Estimates, from a fitted model

ML-estimated band gap [eV]
Zr₂H₂SO₅F₂ 4.85
Cr₂Mn₆Ba₅O₁₄ 2.19
HoGa₀.₇₃Cr₀.₂₇O₃ 3.60
TaKS₂O₉ (Pnma) 4.41
Al₀.₀₆Ga₀.₉₄N 3.45
Li1.26Cu0.74ZnPbS4 1.37
K₂CoW₂O₈ 2.74
Cu₂NaGeAs₃Se₈ 1.35